a-Si–Ba–B–O (24.5 at.% Si, 10 at.% Ba, 2.6 at.% B and 62.9 at.% O)
functional: ML-r2SCAN
remark: a learned potential made the glass
static relative permittivity ε_r: 7.30

Ti7Al5In2Ni6Rh (Cm)
functional: ML-r2SCAN
E_f: -0.56 eV atom⁻¹

a-Ta–Si–Lu–O (13.2 at.% Ta, 12.6 at.% Si, 6.4 at.% Lu and 67.8 at.% O)
functional: ML-r2SCAN+rVV10
remark: a learned potential made the glass
Young modulus: 78 GPa

trigonal Hf10Sn7(2-1-12) (P-31m)
functional: ML-RPBE
adsorption energy of atomic hydrogen at the GGA-RPBE level: -1.12 eV

hexagonal ZrTiN2 (P6_3/mmc)
functional: ML-r2SCAN
predicted bandgap energy: 0.00 eV

tetragonal TeSeO4(110) (P4_2/n)
functional: ML-r2SCAN
E_vac − E_VBM: 7.36 eV

tetragonal Sc2Rh5GeCo2 (P4/mbm), neutral missing Ge atom, germanium chemical potential at its upper limit
functional: ML-r2SCAN
defect formation energy: 2.84 eV

AgOs/a-HfO2 stack
functional: ML-r2SCAN
remark: a learned potential made the glass; this method failed a lab check
EWF: 4.00 eV

hexagonal AgPt2Zn3(20-21) (P6/mmm)
functional: ML-r2SCAN
electron work function: 4.54 eV

CrTa3(PO4)6 (R3), at 300 K
functional: ML-r2SCAN+U
monoisotopic lattice thermal conductivity: 1.33 W/(m K)

hexagonal LaNbGe3(10-10) (P6_3/mmc)
functional: ML-r2SCAN
electron work function: 3.93 eV

monolayer WSi2N4 on Zr(0001)
functional: ML-r2SCAN+rVV10
unrelaxed work of separation W_sep: 0.79 J/m^2

orthorhombic Zn3Ta2O8 (Cmce), Zn–Ta exchange defect, charge: 0
functional: ML-r2SCAN
defect formation energy E_form of a closely spaced antisite pair: 2.49 eV

hexagonal AlAs(11-20) (P6_3mc)
functional: ML-r2SCAN
E_vac − E_VBM: 5.66 eV

ZrCl2 (0001) [R3m] covered by Bi2Te3 (0001) [R-3m]
functional: ML-r2SCAN+rVV10 with HSE06 band edges
barrier height for holes going from Bi2Te3 to ZrCl2: -0.70 eV

orthorhombic MgPtIn4 (Cmcm)
functional: ML-PBEsol
electron-phonon resistivity at 300 K: 16.3 μΩ·cm